Estimates from a network trained on simulations for possibly hypothetical materials (not first-principles results).

At the ML-r2SCAN meta-GGA level, orthorhombic Y7Mg9In10Pd4(102) in Pmc2_1, no. 26 shows a WF of 3.71 eV.
According to ML-r2SCAN meta-GGA, orthorhombic VCo4B2 in Cmmm, no. 65 has a plasma frequency ωp of 4.51 eV.
At the ML-r2SCAN+rVV10 level, Ge41Se33In26 glass (remark: a learned potential made the glass) shows a Young modulus of 46.6 GPa.
At the ML-r2SCAN+rVV10 level, R-3m Bi(0001) covered by I4/mcm Zr2Si(211) (remark: this method failed a lab check) shows a W_sep of 1.45 J m-2.
At the ML-r2SCAN meta-GGA level, a Co3Zn gate on HfO2 (remark: a learned potential made the glass; this method failed a lab check) shows an effective work function of 4.02 eV.
At the ML-HSE06 on a learned potential's paths level, S migration by the interstitial mechanism in Sr2Ga2S5 in Pbca (path: the easiest) shows a diffusion energy barrier of 0.63 eV.
At the ML-RPBE level, monoclinic Ni3AlSi5(11-2) in C2/c, no. 15 shows a RPBE ΔE_ads(*S) of -0.90 eV.
At the ML-r2SCAN+rVV10 level, monoclinic K2PaI2Br4 in C2/m, no. 12 shows a conduction-band effective mass of 12.8 m_0.
According to ML-HSE06 + SOC, Si0.8125Ge0.1875/Si0.3125Ge0.6875 on Ge(001) (remark: this method failed a lab check) has a ΔEv (Si0.8125Ge0.1875 relative to Si0.3125Ge0.6875) of -0.24 eV.
At the ML-r2SCAN meta-GGA level, a largely disordered Pb3Ti gate on Al2O3, with 4.5 O/nm² at the interface (remark: a learned potential made the glass; this method failed a lab check) shows an effective work function of 4.35 eV.
At the ML-r2SCAN+U level, Va_O^{0} in tetragonal KCrTiO4 in P4_122, no. 91 (O-rich) shows an energy of formation of 5.50 eV.
According to ML-r2SCAN+U and HSE06, Ba3NiPdO6 in R-3c has a high-frequency dielectric constant ε∞ of 4.64.